Within ML-r²SCAN+U, Na2MnAl(P2O7)2 (P1) is found to have an estimated energy gap of 1.5 eV.
Ag2IF·H2O (P21) (300 K) was studied in ML-r²SCAN+rVV10, where its phonon thermal conductivity of the isotopically pure crystal equals 0.7 W/m-K.
Within ML-r²SCAN+rVV10 with HSE06 band edges, the P3121 Se(10-10)/F-43m BN(100) interface is found to have a valence-band edge of the film above that of the substrate of 1.4 eV.
Within ML-r²SCAN with HSE06's shift, amorphous Si13.7Hf13.7Zr6O66.7 (remark: a learned potential made the glass; this method failed a lab check) is found to have an estimated Tauc band gap of 5.6 eV.
the junction between In0.125Al0.8125Ga0.0625N and AlGaN (Al fraction 0.375) on a (10−10) GaN substrate was studied in ML-HSE06 with spin–orbit coupling (remark: this method failed a lab check), where its valence-band edge of the first layer above that of the second layer equals -0.2 eV.
Within ML-r2SCAN, amorphous SiO2/HfO2 with an oxide layer of 75% Pb and 25% Sc (remark: a learned potential made the glass; this method failed a lab check; the HfO2 is largely crystalline) is found to have a threshold voltage shift ΔVth of -0.76 V.
Within ML-r²SCAN, without spin-orbit coupling, Li8Mg4SiSn3Se16 (I-4) is found to have an electron effective mass m* of 0.5 m_0.
crystalline Hf3V on amorphous ZrO2 was studied in ML-r2SCAN (remark: a learned potential made the glass), where its unrelaxed Wad equals 4.7 J/m2.
amorphous As40Se43Ge17 was studied in ML-r²SCAN+rVV10 (remark: a learned potential made the glass), where its density equals 4.5 g/cc.
Cu on In's site in CuIn3P2Se2 (P-4m2) was studied in ML-r²SCAN+rVV10 with HSE06 band edges (remark: further charges may be stable), where its (−/0) charge transition level above the VBM equals 0.1 eV.
Pm-3m NbRh3(111) on P-3m1 ZrTe2(0001) was studied in ML-r²SCAN+rVV10 (remark: this method failed a lab check), where its separation work equals 1.6 J/m2.
Within ML-r2SCAN, BaCa2V2O8 (R-3m) is found to have a bulk modulus K of 93 GPa.
NbMo4Ni4P4 (I4/m) was studied in ML-HSE06 with spin-orbit coupling, where its estimated energy gap equals 0.0 eV.
La2NbV12Si2W2 (Pm-3) was studied in ML-r2SCAN, where its shear modulus equals 60 GPa.
The (010) surface of Ac4Be3O9 (Aem2) (from the bulk band edges) was studied in ML-r2SCAN, where its ionization potential (IP) equals 4.9 eV.
amorphous Ti16.3Hf11.4Ta4.9O67.5 was studied in ML-r2SCAN (remark: a learned potential made the glass), where its zero-frequency dielectric constant equals 23.